# Learned estimates of DFT results for materials that may not exist

ML-HSE run on OS2Se5Si2Zn4 (C2/c), point defect As_Se (remark: further charges may be stable) finished: (0/-) charge transition level above the VBM = 1.20 eV
ML-r²SCAN+rVV10 with HSE06 band edges run on F2PtS (Pca2_1), point defect F_S (remark: further charges may be stable) finished: (+/0) charge transition level above the VBM = 0.76 eV
ML-r²SCAN+rVV10 run on SrLaAgS2Se (Cmcm), at 300 K finished: lattice thermal conductivity κl in the absence of isotopic disorder = 1.57 W/mK
ML-r²SCAN+U+rVV10 run on FeGa2O4 (P4_2/mbc), (110) slab finished: VBM depth below vacuum = 4.74 eV